# Learned estimates of DFT results (not simulated directly)

According to ML-r²SCAN, Li2BaSiS4 (I-42m) has a static εr of 8.9.

According to ML-r²SCAN and HSE06, Co2Ag2IrSe3O12 (P21) has a static εr of 8.7.

At the ML-r²SCAN level, ordered Bi6W0.5Mo1.5SeO18 (P1) shows a static εr of 41.0.

According to ML-r²SCAN, SrPdF4 (I4/mcm) has a static εr of 5.69.

At the ML-r²SCAN level, MnPbS2O6 (R3m) shows a static εr of 18.7.

According to ML-r²SCAN+U and HSE06, Ni2CrO2(BO3) ludwigite has a static εr of 8.4.

According to ML-r²SCAN and r²SCAN+rVV10, ordered Na3Mg2.5Cd1.5SiP5 (P312) has a static εr of 14.5.

At the ML-r²SCAN level, RaThO3 (Imma) shows a static εr of 35.5.

According to ML-r²SCAN, Rb9Hg6Br7Cl14 (I4/m) has a static εr of 9.4.

According to ML-r²SCANh, Na12Ta10S6O3F44 (P-4m2) has a static εr of 5.94.

According to ML-r²SCAN, BaRa2USe4S2 (P21) has a static εr of 16.0.

According to ML-r²SCAN and r²SCAN+rVV10, YAu3S3 (R-3c) has a static εr of 11.5.

According to ML-r²SCAN, BaTaAsO6 (P-1) has a static εr of 13.1.

According to ML-r²SCAN+U, with HSE06's ε∞, Li2SnTeO6 (R3) has a static εr of 11.5.

At the ML-r²SCAN level, RhZrF7 (P21) shows a static εr of 7.7.

According to ML-r²SCAN and HSE06, Tb3BSb2Mo4O21 (P-1) has a static εr of 11.1.

According to ML-r²SCAN and r²SCAN+rVV10, Rb2TeCl2F4 (I4/mmm) has a static εr of 8.6.

At the ML-r²SCAN+U+rVV10 and HSE06 level, HfTiMnHgCl9 (P1) shows a static εr of 7.4.

According to ML-r²SCAN+U and HSE06, Cs2NaCoF6 (Immm) has a static εr of 6.7.

At the ML-r²SCAN+U and PBEsol+U level, Y4Ti5Sc4O22 (C2/m) shows a static εr of 42.7.

According to ML-r²SCAN+rVV10, YSc3Se6 (P21/m) has a static εr of 20.3.

At the ML-r²SCAN+rVV10 level, BeGaTe4As2P (Cc) shows a static εr of 16.7.

According to ML-r²SCAN, FrAcPo2 (R-3m) has a static εr of 12.4.

According to ML-r²SCAN, LiCdMgAlS4 (Pc) has a static εr of 7.1.

According to ML-r²SCAN+U and HSE06, Ni3NbO6 (P-1) has a static εr of 16.7.

At the ML-r²SCAN and HSE06 level, CaCoOSe (P63mc) shows a static εr of 9.8.

At the ML-r²SCAN+U and HSE06 level, Sr2CaRh6O12 (I41/amd) shows a static εr of 13.4.

According to ML-r²SCAN, BaPd2F6 (C2/c) has a static εr of 7.0.

At the ML-r²SCAN level, Sr3Al2N4 (Pnna) shows a static εr of 19.3.

At the ML-r²SCAN and r²SCAN+rVV10 level, Sb9AsN2O18 (Fdd2) shows a static εr of 18.9.

At the ML-r²SCAN and HSE06 level, RaTi3Nb2Ru2O17 (P1) shows a static εr of 46.1.

According to ML-r²SCAN+rVV10, Ba4Be3In10Se22 (P21) has a static εr of 12.7.